Compound; Symmetry; Theory; Electron effective mass m_n* (density of states) [m_0]
Na2ScVSe4; P2/m; ML-r2SCAN; 2.65
K2NbBr5Cl; I4mm; ML-r2SCAN+rVV10; 1.97
tetragonal Sr2InO3Br; P4/nmm; ML-r2SCAN; 0.36
tetragonal In4S3; P42/m; ML-r2SCAN+rVV10; 0.55